Surrogate-model predictions

surrogate r²SCAN+rVV10 run on CuAu(110) grown on Ti₆O(101̄0) finished: work of separation = 4.1 J m⁻²
surrogate r²SCAN+rVV10 run on Pm-3m LuMg(110) on Fm-3m Mg2Sn(110) (remark: this method failed a lab check: work of separation) finished: work of separation = 1.6 J m⁻²
surrogate r²SCAN+rVV10 run on TiSi(001) grown on hexagonal C(0001) finished: work of separation = 0.5 J m⁻²
surrogate r²SCAN+rVV10 run on V₃Ge(100) grown on SmRh(100) finished: work of separation = 4.6 J m⁻²
surrogate r²SCAN+rVV10 run on R-3m RbLaO2(10-14) on P21/m HfSe3(001) finished: work of separation = 0.5 J m⁻²
surrogate r²SCAN+rVV10 run on FeP₂(101) grown on BaMoO₄(001) finished: work of separation = 0.7 J m⁻²
surrogate r²SCAN+rVV10 run on P-31c Ti6O(0001) on Pm-3m LaPd3(111) finished: work of separation = 3.7 J m⁻²
surrogate r²SCAN+rVV10 run on NbIr(110) grown on NiAl(110) finished: work of separation = 4.4 J m⁻²
surrogate r²SCAN+rVV10 run on film of Pd(001) on SrSnO₃(001) (orthorhombic perovskite structure) (remark: this method failed a lab check: a work of adhesion's change between two substrates) finished: work of separation = 1.8 J m⁻²
surrogate r²SCAN+rVV10 run on FeP₂(101) grown on SrHfO₃(010) finished: work of separation = 1.8 J m⁻²
surrogate r²SCAN+rVV10 run on ZrW₂(110) grown on SrNb₂O₆(010) (remark: this method failed a lab check: work of separation) finished: work of separation = 2.5 J m⁻²
surrogate r²SCAN+rVV10 run on Cu₁₅Si₄(100) grown on TbTe(100) finished: work of separation = 1.5 J m⁻²